Crystal, Functional, Remark, Formation energy relative to the pure elements [eV per atom]
"a-ZnO–GeO2–MgO (49 mol% ZnO, 41 mol% GeO2, 10 mol% MgO)", ML-r²SCAN+rVV10, a learned potential made the glass, -1.79
Ni46Hf29W25 metallic glass, ML-r2SCAN meta-GGA, a learned potential made the glass, -0.06
"a-Ta2O5–SiO2–P2O5–Li2O (30.1 mol% Ta2O5, 49.6 mol% SiO2, 10.5 mol% P2O5, 9.8 mol% Li2O)", ML-r²SCAN+rVV10, a learned potential made the glass, -2.86
"non-crystalline SiYON (36.3 at.% Si, 1.9 at.% Y, 34.6 at.% O and 27.2 at.% N)", ML-r²SCAN+rVV10, a learned potential made the glass, -2.06
a-Si0.62Al0.38O0.48N0.89, ML-r²SCAN+rVV10, a learned potential made the glass, -1.77
"a-SnO2–ZnO–MgO (70 mol% SnO2, 26 mol% ZnO, 4 mol% MgO)", ML-r²SCAN+rVV10, a learned potential made the glass, -1.75
amorphous Nb69Hf19Cr12 oxide, ML-r²SCAN+rVV10, a learned potential made the glass, -2.95
amorphous Zr53Sc34Ta13 oxide, ML-r²SCAN+rVV10, a learned potential made the glass, -3.63
a-Hf46P27H22C5 (2.195 g/cc), ML-r²SCAN+rVV10, a learned potential made the glass, -0.79
amorphous Te59H11C15N15 at 2.058 g/cm³, ML-r²SCAN+rVV10, a learned potential made the glass, 0.09
"a-B2O3–SiO2–P2O5 (37.2 mol% B2O3, 45 mol% SiO2, 17.8 mol% P2O5)", ML-r²SCAN+rVV10, a learned potential made the glass, -2.58
"a-Na2O–SiO2–HfO2–Sc2O3 (30.5 mol% Na2O, 43.7 mol% SiO2, 23.8 mol% HfO2, 2 mol% Sc2O3)", ML-r²SCAN+rVV10, a learned potential made the glass, -2.92